A fitted model's guesses for materials that may not exist

At the ML-r²SCAN+rVV10 level, the Pb (111)/ML PbI2 junction shows an unrelaxed separation energy per unit area of 0.25 J/m^2.
According to ML-r²SCAN+rVV10, monolayer MoSSe (S side down) on Hf(10-10) has an unrelaxed separation energy per unit area of 4.08 J/m^2.